Surrogate-model predictions

B migration by the interstitial mechanism in C (Fd-3m) (diamond-cubic, charge -2) was studied in ML-predicted r2SCAN meta-GGA, where its migration barrier equals 2.67 eV. Within surrogate r2SCAN meta-GGA, the As–vacancy pair moving on the Si sublattice in diamond-cubic Si (No. 227) (q = -2) is found to have a migration barrier of 1.13 eV. Migration of the K interstitial in zinc-blende BN (No. 216) (q = +1) was studied in estimated r2SCAN meta-GGA, where its migration barrier equals 1.78 eV. Within surrogate r2SCAN meta-GGA, migration of the H interstitial in orthorhombic NiSi (No. 62) is found to have a migration barrier of 0.51 eV. Within ML-estimated r2SCAN meta-GGA, migration of the Ag interstitial in wurtzite GaN (No. 186) (q = +1) is found to have a migration barrier of 0.72 eV. The Fe–vacancy pair moving on the Al sublattice in wurtzite AlN (No. 186) (q = -1) was studied in ML-predicted r2SCAN meta-GGA, where its migration barrier equals 2.7 eV. The C–vacancy pair moving on the O sublattice in rock-salt MgO (No. 225) (q = +2) was studied in surrogate r2SCAN meta-GGA, where its migration barrier equals 2.64 eV. The Ba–vacancy pair moving on the Ti sublattice in anatase O2Ti (No. 141) (q = -6) was studied in ML-HSE06 hybrid DFT, where its migration barrier equals 2.27 eV. The Te–vacancy pair moving on the Se sublattice in zinc-blende SeZn (No. 216) (q = +2) was studied in ML-predicted r2SCAN meta-GGA, where its migration barrier equals 1.82 eV. Within ML-predicted r2SCAN meta-GGA, migration of the Ge interstitial in monoclinic O2Zr (No. 14) (q = -2) is found to have a migration barrier of 1.89 eV. Migration of the Sb interstitial in orthorhombic F3Y (No. 62) (q = +5) was studied in ML-estimated r2SCAN meta-GGA, where its migration barrier equals 2.34 eV. Migration of the Br interstitial in wurtzite BeO (No. 186) (q = +3) was studied in estimated HSE06 hybrid DFT, where its migration barrier equals 2.77 eV.